Machine-learning estimates for possibly hypothetical materials (not simulated directly).

ML-r²SCAN predicts that Ba5As4O15 [P-3c1] has a bulk modulus of 77 GPa.
ML-r2SCAN+rVV10 predicts that KMgBi [P4/nmm] (remark: without LO-TO splitting) has a highest zone-center phonon frequency of 248 cm-1.
ML-r2SCAN+rVV10 with HSE06 band edges predicts that rhombohedral InSe (0001) on top of scheelite ZrGeO4 (112), coincidence cell 2 has a valence offset (film less substrate) of 3.01 eV.
ML-r²SCAN gives W4Sb6Se3(112) [P4/mmm] an adsorption energy of H by r2SCAN of -0.60 eV.